Values estimated by a neural network for materials that may not exist (not simulated directly).

[ML-r2SCAN+rVV10 with HSE06 band edges] Sr2PdO3 (001) on top of orthorhombic CsPbBr3 (010): barrier height for holes going from Sr2PdO3 to CsPbBr3 = -0.20 eV
[ML-DFT (r2SCAN)] amorphous HfO2–CoPt interface (remark: a learned potential made the glass): unrelaxed work of adhesion = 1.79 J/m²
[ML-DFT (r2SCAN)] GaSbS3 (space group Pnma): electronic contribution to the dielectric constant from r2SCAN = 7.55
[ML-r2SCAN+U] LaNiO2(O2) (space group P-1), at 300 K: phonon thermal conductivity of the isotopically pure crystal = 5.9 W/m·K
[ML-r2SCAN+rVV10 with HSE06 band edges] α-W (110)/rhombohedral Ga2O3 (10-11) Schottky contact (remark: this method failed a lab check): φBn = 0.51 eV
[ML-r2SCAN+rVV10] TiNiSn (110) on a CaS (100) substrate, fit 2 (remark: this method failed a lab check): ideal work of separation = 0.97 J/m²
[ML-DFT (r2SCAN)] YGa6/Si (111) metal-semiconductor junction, with B segregation: interface energy per unit area = 0.46 J/m²
[ML-r2SCAN+rVV10] TeSe2O6 (space group P2_1): hole eff. mass = 1.70 m_0
[ML-r2SCAN+rVV10] Li2CN2 (101) on a LuMg (100) substrate (remark: this method failed a lab check): ideal work of separation = 1.13 J/m²
[ML-r2SCAN+rVV10 with HSE06 band edges] LiF (100) on top of BaTe2 (112): barrier height for holes going from LiF to BaTe2 = -6.14 eV
[ML-r2SCAN+U and HSE06] Cs3SrNi2F9 (space group P-3m1): static dielectric constant = 6.8
[ML-DFT (r2SCAN)] Li/ZnO (0001) metal-semiconductor junction: interface energy per unit area = -6.66 J/m²
[ML-DFT (r2SCAN)] Zr3Pd4Sb4 (space group I-42m) (remark: without LO-TO splitting): highest-frequency Γ mode without LO–TO splitting = 215 cm^-1
[ML-DFT (r2SCAN)] Ta4SiW2 (space group P63/mmc), (10-13) surface: E_vac − EF = 4.08 eV
[an ML model of a dielectric-dependent hybrid with spin–orbit coupling] KTaO3/Sr0.5Pb0.5HfO3 (substrate: SrTiO3(001)) (remark: this method failed a lab check): barrier height for holes going from KTaO3 to Sr0.5Pb0.5HfO3 = -1.17 eV
[ML-DFT (r2SCAN)] YIrP (space group P2_13): estimated band gap Eg = 0.00 eV
[ML-r2SCAN+rVV10] K3RbH8F12 (space group P1): electron effective mass m* = 0.60 m_0
[ML-r2SCAN, quasi-harmonic to first order] yttrium oxyorthogermanate (Y2GeO5) (space group P2_1/c): αV/3 at 300 K (r2SCAN) = 6.7 ppm/°C
[ML-r2SCAN with HSE06 band edges] stannic oxide (SnO2) (space group Pa-3), V_Sn (remark: further charges may be stable): acceptor ionization energy (0/−1) = 1.88 eV
[an ML model of a dielectric-dependent hybrid with spin–orbit coupling] AgTaO3/La0.5Bi0.5InO3 on CaHf0.5Sn0.5O3(001) (remark: this method failed a lab check): barrier height for holes going from AgTaO3 to La0.5Bi0.5InO3 = -0.15 eV
[ML-hybrid DFT (HSE06)] Cd3HgTe4 (space group P-43m), Ag on Cd's site (remark: further charges may be stable): ε(+1/0) − Ev = 0.01 eV
[ML-DFT (r2SCAN)] amorphous niobium hafnium oxide (Nb0.67Hf0.33O2.335) (remark: a learned potential made the glass): low-frequency dielectric constant = 20.6
[ML-r2SCAN+U+rVV10] Ba2Ni(BO3)2 (space group R-3m): rigidity modulus = 42.2 GPa
[ML-DFT (r2SCAN)] YMg2Al3 (space group P6_3/mmc): rigidity modulus = 41.0 GPa